Machine-learning estimates, not calculations

## C40 NbGe2(0001) on top of tetragonal MoO2(101)
ML-r2SCAN+rVV10 results
work of separation: 2.12 J/m2

## hexagonal NbB2(0001) on top of hexagonal Ho(0001)
ML-r2SCAN+rVV10 results
work of separation: 4.46 J/m2

## P42/mnm MoO2(100) on P4mm BaTiO3(100)
ML-r2SCAN+rVV10 results
remark: this method failed a lab check: work of separation
work of separation: 1.03 J/m2

## Fd-3m LuIr2(100) on Fd-3m LaNi2(110)
ML-r2SCAN+rVV10 results
work of separation: 3.53 J/m2